# ML estimates for possibly hypothetical materials (not simulated directly)

- In$_{0.57}$Hf$_{0.25}$Si$_{0.12}$Ge$_{0.06}$O$_{1.715}$ glass: ML-r²SCAN+rVV10 (remark: a learned potential made the glass) density 6.87 g/cc
- In$_{0.4}$Sb$_{0.22}$Te$_{0.38}$ glass: ML-r²SCAN+rVV10 (remark: a learned potential made the glass) density 6.07 g/cc